Neural-network predictions for materials that may not exist (not calculations):

ML-r²SCAN predicts that In₂WN₄ (#227) has an electronic dielectric permittivity ε_el (r2SCAN meta-GGA) of 7.8. ML-r²SCAN predicts that Pd₄Pt₅Sn₄ (#87) has a shear modulus of 32 GPa. ML-r²SCAN predicts that a-SiO₂/a-HfO₂ (oxide layer: 50% Mg + 50% Na) (remark: a learned potential made the glass; this method failed a lab check; the HfO2 is largely crystalline) has a ΔV_th of -1.04 V. ML-r2SCAN+rVV10 gives LiCl(100)/orthorhombic BaTiO₃(100) (remark: this method failed a lab check) an interfacial work of separation of 0.8 J/m2. ML-HSE06 + SOC gives an InGaP (In content 43.75%)/GaPSb (Sb content 43.75%) heterostructure, pseudomorphic on GaAs(001) (remark: this method failed a lab check) a ΔE_v (In₀.₄₃₇₅Ga₀.₅₆₂₅P relative to GaP₀.₅₆₂₅Sb₀.₄₃₇₅) of -0.8 eV. ML-r²SCAN gives HfFeC2 (R-3m) a ρ(300 K) of 39 μΩ cm. ML-r²SCAN predicts that 82SiO₂-18MgO glass (mol%) (remark: a learned potential made the glass) has an estimated electronic gap counting tail states of 4.6 eV. ML-r²SCAN predicts that Sc₂TiSn₂Bi₂AsSe (#115) has a ρ(300 K) of 35 μΩ cm. ML-r2SCAN+rVV10 predicts that Co₃Pb₂Se₂ (2L) (remark: this method failed a lab check) has a work of adhesion of 0.44 J/m2. ML-r²SCAN gives ScIrTe (F-43m) a hole effective mass of 0.28 m0. ML-r2SCAN+rVV10 with HSE06 band edges predicts that Ni(001) deposited on BaO-terminated cubic perovskite-type BaSnO₃(001) has an electron Schottky barrier of -0.3 eV. ML-r²SCAN predicts that Sr2In6Sn (P-3m1) has a bulk modulus K of 41 GPa.